Values estimated by a neural network for known or invented materials (not first-principles results):

With ML-DFT-r2SCAN, we obtain for calcium-titanium metallic glass (88 at.% Ca and 12 at.% Ti) (remark: a learned potential made the glass; the modulus is about 15% above a fully relaxed glass's) a Young's modulus of 18.1 GPa. With ML-r2SCAN+rVV10, we obtain for amorphous Nb82Ta14B4 oxide (remark: a learned potential made the glass) a Young's modulus of 67 GPa. With ML-r2SCAN+rVV10, we obtain for amorphous indium-tellurium-selenium-sulfur (34 at.% In, 8 at.% Te, 45 at.% Se and 13 at.% S) (remark: a learned potential made the glass) a Young's modulus of 31.5 GPa. Calculations on amorphous antimony-sulfur (26 at.% Sb and 74 at.% S) with ML-r2SCAN+rVV10 (remark: a learned potential made the glass) yield a Young's modulus of 16.9 GPa. With ML-r2SCAN+rVV10, we obtain for a-Al14.7Y12.1Si11O62.2 (remark: a learned potential made the glass) a Young's modulus of 106 GPa. With ML-r2SCAN+rVV10, we obtain for a-Si35.3Ca2.3O41.9N20.6 (remark: a learned potential made the glass) a Young's modulus of 118 GPa. Calculations on amorphous boron-carbon (48 at.% B and 52 at.% C, ρ = 1.831 g/cm³) with ML-r2SCAN+rVV10 (remark: a learned potential made the glass) yield a Young's modulus of 186 GPa. With ML-r2SCAN+rVV10, we obtain for a-La31.1Nb6.4O62.5 (remark: a learned potential made the glass) a Young's modulus of 79 GPa. Calculations on amorphous As47Ge20Te16Se17 with ML-r2SCAN+rVV10 (remark: a learned potential made the glass) yield a Young's modulus of 25.6 GPa. Calculations on amorphous Si72Pd28 with ML-DFT-r2SCAN (remark: a learned potential made the glass; the modulus is about 15% above a fully relaxed glass's) yield a Young's modulus of 98 GPa. Calculations on a-Zn34.1W5.2Ga4.4O56.3 with ML-r2SCAN+rVV10 (remark: a learned potential made the glass) yield a Young's modulus of 82 GPa. With ML-r2SCAN+rVV10, we obtain for a-Te22.5Ba16.3O61.2 (remark: a learned potential made the glass) a Young's modulus of 32.1 GPa. Calculations on amorphous Si57Zr29Mg14 oxynitride with 70% N with ML-r2SCAN+rVV10 (remark: a learned potential made the glass) yield a Young's modulus of 166 GPa. With ML-r2SCAN+rVV10, we obtain for a-Si31.3Sr9.3O34.4N24.9 (remark: a learned potential made the glass) a Young's modulus of 105 GPa. With ML-r2SCAN+rVV10, we obtain for a-Si22.7Zr10.7O66.7 (remark: a learned potential made the glass) a Young's modulus of 72 GPa. Calculations on iron-zirconium-copper-boron metallic glass (42 at.% Fe, 20 at.% Zr, 19 at.% Cu and 19 at.% B) with ML-DFT-r2SCAN (remark: a learned potential made the glass; the modulus is about 15% above a fully relaxed glass's) yield a Young's modulus of 127 GPa. With ML-r2SCAN+rVV10, we obtain for a-Hf30.2Li6.2O63.6 (remark: a learned potential made the glass) a Young's modulus of 141 GPa. Calculations on tungsten-zirconium-silicon metallic glass (57 at.% W, 18 at.% Zr and 25 at.% Si) with ML-DFT-r2SCAN (remark: a learned potential made the glass; the modulus is about 15% above a fully relaxed glass's) yield a Young's modulus of 194 GPa. Calculations on cobalt-silicon-phosphorus metallic glass (66 at.% Co, 22 at.% Si and 12 at.% P) with ML-DFT-r2SCAN (remark: a learned potential made the glass; the modulus is about 15% above a fully relaxed glass's) yield a Young's modulus of 184 GPa. Calculations on amorphous arsenic-tellurium-selenium (36 at.% As, 18 at.% Te and 46 at.% Se) with ML-r2SCAN+rVV10 (remark: a learned potential made the glass) yield a Young's modulus of 15.9 GPa. Calculations on amorphous silver-silicon-antimony (12 at.% Ag, 60 at.% Si and 28 at.% Sb) with ML-r2SCAN+rVV10 (remark: a learned potential made the glass) yield a Young's modulus of 68 GPa. Calculations on a-Si0.506C0.191N0.303:H (11 at.% H, ρ = 2.253 g/cm³) with ML-r2SCAN+rVV10 (remark: a learned potential made the glass) yield a Young's modulus of 145 GPa. Calculations on a-Hf29.2B3P1.3O66.4 with ML-r2SCAN+rVV10 (remark: a learned potential made the glass) yield a Young's modulus of 139 GPa. With ML-r2SCAN+rVV10, we obtain for a-Zr16Si8.8Hf5.4La3.7O66 (remark: a learned potential made the glass) a Young's modulus of 109 GPa. With ML-r2SCAN+rVV10, we obtain for a-In26.1Zn9.4Si2.9Hf2.4O59.2 (remark: a learned potential made the glass) a Young's modulus of 105 GPa. With ML-r2SCAN+rVV10, we obtain for amorphous tin-germanium-tellurium-selenium (4 at.% Sn, 24 at.% Ge, 7 at.% Te and 65 at.% Se) (remark: a learned potential made the glass) a Young's modulus of 15.1 GPa. With ML-r2SCAN+rVV10, we obtain for amorphous silicon-arsenic-tellurium-sulfur (10 at.% Si, 14 at.% As, 66 at.% Te and 10 at.% S) (remark: a learned potential made the glass) a Young's modulus of 18.0 GPa. With ML-r2SCAN+rVV10, we obtain for amorphous As38Te42Se20 (remark: a learned potential made the glass) a Young's modulus of 17.9 GPa. Calculations on a-Zr16.2Si12La10.4O39.9N21.5 with ML-r2SCAN+rVV10 (remark: a learned potential made the glass) yield a Young's modulus of 111 GPa. With ML-DFT-r2SCAN, we obtain for amorphous Fe71Mg17Bi6P6 (remark: a learned potential made the glass; the modulus is about 15% above a fully relaxed glass's) a Young's modulus of 97 GPa. With ML-r2SCAN+rVV10, we obtain for amorphous B67W33 oxide (remark: a learned potential made the glass) a Young's modulus of 33.8 GPa. With ML-r2SCAN+rVV10, we obtain for amorphous P77Al23 oxide (remark: a learned potential made the glass) a Young's modulus of 57 GPa.